Within ML-r2SCAN, La5Y3P8 (R-3m) is found to have a dip reflectance of 30 %.